an ML model of a dielectric-dependent hybrid + spin-orbit coupling gives the SrZr0.5Ti0.5O3/SrZr0.5Hf0.5O3 heterojunction on a (001) AgNbO3 substrate (remark: this method failed a lab check) a valence band offset ΔE_v (positive if lower in SrZr0.5Hf0.5O3) of 0.29 eV.
ML-r2SCAN meta-GGA gives monoclinic Pd8Nb3Ti (Cm) an ω_p of 3.40 eV.
ML-r2SCAN meta-GGA gives InF4Au4 (I4/mmm) a B_0 of 88 GPa.
ML-r2SCAN+rVV10 gives Ta (110)/LiYF4 (112) (scheelite structure) (remark: this method failed a lab check) a work of interfacial separation per unit area of 0.77 J m-2.
ML-r2SCAN meta-GGA predicts that Pd4Au3Pb (P4/mmm) has a predicted E_gap of 0.00 eV.
ML-r2SCAN meta-GGA gives Co74W17P9 metallic glass (remark: a learned potential made the glass; the modulus is about 15% above a fully relaxed glass's) an E of 180 GPa.
ML-r2SCAN, quasi-harmonic to first order gives monoclinic Al4ScLuN6 (P2/m) a mean linear thermal expansion coefficient at 300 K from r2SCAN of 4.6 ppm/K.
ML-r2SCAN meta-GGA gives tetragonal NiMoTi4 (P4/mmm) a modulus of rigidity of 41.5 GPa.
ML-r2SCAN+rVV10 with HSE06 band edges gives a Ca antisite on the Te site in monoclinic CaMg3Te4 (P21) (remark: further charges may be stable) an acceptor ionization energy (-1/0) of 2.74 eV.
ML-r2SCAN meta-GGA gives a-Si0.76Mg0.24O0.88N0.59 (remark: a learned potential made the glass) a formation energy per atom (ΔE_f) of -2.10 eV/atom.
ML-r2SCAN meta-GGA gives orthorhombic MnMoTi3 (Cmcm) a predicted E_gap of 0.00 eV.
ML-r2SCAN meta-GGA gives amorphous Hf60In24Zr16 oxide (remark: a learned potential made the glass) a zero-frequency dielectric constant of 19.3.
ML-r2SCAN meta-GGA predicts that a-Si0.55Ga0.45O1.43N0.23 (remark: a learned potential made the glass) has a zero-frequency dielectric constant of 7.20.
ML-r2SCAN+rVV10 with HSE06 band edges gives Pt3Sn (111)/TiO2 (110) (brookite structure) an electron barrier height of 0.61 eV.
ML-r2SCAN+U predicts that cubic Co2BaO4 (Fd-3m) has an electronic dielectric constant of 5.76.
ML-r2SCAN+rVV10 gives monoclinic Al2Ag2Te3S (C2/c) a r2SCAN-BTE orientationally averaged lattice thermal conductivity at 300 K in the isotopically pure limit of 0.73 W/(m K).
ML-r2SCAN meta-GGA gives triclinic GaZn4Ag8 (P-1) an ω_p of 6.76 eV.
ML-r2SCAN and r2SCAN+rVV10 gives rhombohedral In2ZnAl2MgS8 (R3m) an electronic dielectric constant of 5.78.
ML-r2SCAN meta-GGA predicts that orthorhombic Ga5Au3Ba2 (Ibam) has a room-temperature resistivity of 56 μΩ-cm.
ML-r2SCAN meta-GGA predicts that SrAlH5 (P21/c) has an electronic dielectric constant of 4.07.
ML-r2SCAN with HSE06 band edges predicts that Yb3Ge5 on Si(110), with segregated W (remark: this method failed a lab check) has an electron barrier height of 0.50 eV.
ML-r2SCAN meta-GGA predicts that the trigonal Cu5SiAg2Sb2Te2O8(11-20) surface (P3) has a workfunction of 5.02 eV.
ML-r2SCAN meta-GGA predicts that tetragonal Cd3MgS4 (P-4m2) has a heat of formation of -1.01 eV/atom.
ML-r2SCAN meta-GGA gives Au-doped Ta at 800 K a ΔG_seg (bulk → GB) of -0.52 eV.
ML-r2SCAN+rVV10 with HSE06 band edges gives Cu (001)/SnO2 (101) (rutile structure) an electron barrier height of -0.05 eV.
ML-r2SCAN+rVV10 predicts that tetragonal Au2Sr5O8 (I4/mmm) has a B_0 of 104 GPa.
ML-HSE06 + spin-orbit coupling gives the GaAsSb (Sb fraction 0.9375)/Zn0.25Cd0.125Mg0.625S0.875Te0.125 heterojunction on a (001) In0.3125Ga0.6875As substrate (remark: this method failed a lab check) a valence band offset ΔE_v (positive if lower in Zn0.25Cd0.125Mg0.625S0.875Te0.125) of 2.25 eV.
ML-r2SCAN meta-GGA gives Ho4PtSi3 (Pmm2) a room-temperature resistivity of 54 μΩ-cm.
ML-r2SCAN+U predicts that triclinic VSc2MnO6 (P1) (remark: without LO-TO splitting) has a highest Γ-point phonon frequency of 674 cm^-1.
ML-r2SCAN meta-GGA predicts that Mo3P (Pm-3n) has a B_0 of 272 GPa.
ML-r2SCAN+rVV10 gives spinel Hf2CuS4 a predicted E_gap of 0.00 eV.
ML-r2SCAN meta-GGA gives the rhombohedral Sr4N2HBr(0001) surface (R-3m) an ionization energy of 4.94 eV.